ML estimates for known or invented materials

[ML-r²SCAN+D4] orthorhombic disulfur difluoride (Aea2, orthorhombic): rigidity modulus = 4.69 GPa
[ML-r2SCAN meta-GGA] orthorhombic Ge4Lu3 (Cmcm, orthorhombic): rigidity modulus = 56 GPa